ML-r2SCAN+rVV10 with HSE06 band edges gives rhombohedral BaTiF6(01-12)/orthorhombic Ca2Ge(001) a band offset VBM(BaTiF6) − VBM(Ca2Ge) of -6.2 eV.